These calculated values have been blurred a little, so none is exact

wurtzite GaN, nearest-neighbour configuration of P occupying one N site and substitutional Mg on the Ga site by approximate HSE06 (remark: Mg_Ga–P_N can rearrange into a lower defect) → ε(0/-1) referenced to the valence band edge 1.07 eV
α-Al2O3 (space group R-3c), C on O's site next to Ca on Al's site by approximate HSE06 (remark: the host may rearrange around C_O–Ca_Al(+2)) → +2/+1 thermodynamic level below the CBM 5.64 eV
monoclinic HfO2, complex of In replacing a Hf atom and In in place of one Hf atom by approximate HSE06 → binding energy (positive if they attract) (In_Hf(-1) + In_Hf(-1) → In_Hf–In_Hf(-2)) -0.04 eV
4H-SiC, P substituting for Si in the first coordination shell of one C atom in an interstitial position by approximate HSE06 → binding energy for all-neutral constituents 2.23 eV